{"formula": "GaLa2Ge", "sg": "Amm2, no. 38", "xc": "ML-r2SCAN meta-GGA", "interband ε2 (5 eV)": 9.1}
{"formula": "SeNi3", "sg": "R-3m, no. 166", "xc": "ML-r2SCAN meta-GGA", "interband ε2 (5 eV)": 5.85}
{"formula": "Sr2MnAgN", "sg": "P4/mmm", "xc": "ML-r2SCAN meta-GGA", "interband ε2 (5 eV)": 3.62}
{"formula": "Zn2PdY3", "sg": "P4/mmm, no. 123", "xc": "ML-r2SCAN meta-GGA", "interband ε2 (5 eV)": 7.28}
{"formula": "LaNiGe2", "sg": "Cmcm", "xc": "ML-r2SCAN meta-GGA", "interband ε2 (5 eV)": 10.2}
{"formula": "Ce3ZrV6CoRh5O31", "sg": "P31m", "xc": "ML-r2SCAN+U", "interband ε2 (5 eV)": 6.13}
{"formula": "LuY3O", "sg": "P4/nmm, no. 129", "xc": "ML-r2SCAN meta-GGA", "interband ε2 (5 eV)": 4.08}
{"formula": "Mg3RhAg", "sg": "Cmcm", "xc": "ML-r2SCAN meta-GGA", "interband ε2 (5 eV)": 3.36}
{"formula": "Ga2Pt2Ba", "sg": "C2/c, no. 15", "xc": "ML-r2SCAN meta-GGA", "interband ε2 (5 eV)": 6.05}
{"formula": "GaCaPdRh", "sg": "F-43m, no. 216", "xc": "ML-r2SCAN meta-GGA", "interband ε2 (5 eV)": 5.75}
{"formula": "Th12SbAsS8", "sg": "Fmm2, no. 42", "xc": "ML-r2SCAN meta-GGA", "interband ε2 (5 eV)": 6.22}
{"formula": "Pt5Nb4Ru", "sg": "P4/mmm, no. 123", "xc": "ML-r2SCAN meta-GGA", "interband ε2 (5 eV)": 11.6}
{"formula": "Au2AgAl2", "sg": "P-3m1, no. 164", "xc": "ML-r2SCAN meta-GGA", "interband ε2 (5 eV)": 4.13}
{"formula": "AgRh6Ga12", "sg": "R-3m", "xc": "ML-r2SCAN meta-GGA", "interband ε2 (5 eV)": 10.0}
{"formula": "Ga7Au", "sg": "Cmcm, no. 63", "xc": "ML-r2SCAN meta-GGA", "interband ε2 (5 eV)": 2.63}
{"formula": "Au2Y3Ca", "sg": "Pmc21, no. 26", "xc": "ML-r2SCAN meta-GGA", "interband ε2 (5 eV)": 5.83}
{"formula": "Sc2CN", "sg": "R-3m", "xc": "ML-r2SCAN meta-GGA", "interband ε2 (5 eV)": 5.74}
{"formula": "MgAg3Sr4", "sg": "Pmm2, no. 25", "xc": "ML-r2SCAN meta-GGA", "interband ε2 (5 eV)": 2.19}
{"formula": "TiInRhPt", "sg": "P4mm", "xc": "ML-r2SCAN meta-GGA", "interband ε2 (5 eV)": 10.5}
{"formula": "Co4Ir2NiPt", "sg": "R-3m, no. 166", "xc": "ML-r2SCAN meta-GGA", "interband ε2 (5 eV)": 5.99}
{"formula": "TiMnMg2N4", "sg": "P2/m, no. 10", "xc": "ML-r2SCAN meta-GGA", "interband ε2 (5 eV)": 6.74}
{"formula": "BiPd2Tm", "sg": "Pnma, no. 62", "xc": "ML-r2SCAN meta-GGA", "interband ε2 (5 eV)": 8.36}
{"formula": "Mg2Si6Ge", "sg": "Immm, no. 71", "xc": "ML-r2SCAN meta-GGA", "interband ε2 (5 eV)": 11.6}
{"formula": "TaZn", "sg": "P4/nmm", "xc": "ML-r2SCAN meta-GGA", "interband ε2 (5 eV)": 11.9}